Estimated by a model fitted to DFT

When Se_Si–Crᵢ in silicon-I is calculated with ML-HSE06 hybrid DFT, the pairing energy for Se_Si⁰ + Crᵢ¹⁺ ⇌ (Se_Si–Crᵢ)¹⁺ (positive if bound) is 0.87 eV.
We ran ML-estimated HSE06 hybrid DFT on P_B–Beᵢ in zinc-blende boron arsenide (remark: shallow levels aren't counted) and found that its (1+/0) defect level above the top of the valence band is 1.14 eV.
When Crᵢ–Crᵢ in Cu₂O (copper(I) oxide) (#224) is calculated with ML-estimated HSE06 hybrid DFT (remark: shallow levels aren't counted), the (2+/1+) defect level above the top of the valence band is 1.07 eV.
We ran ML-HSE06 hybrid DFT on N_O–Sr_Ge in alpha-quartz germania and found that its pairing energy for N_O¹⁻ + Sr_Ge²⁻ ⇌ (N_O–Sr_Ge)³⁻ (positive if bound) is -1.69 eV.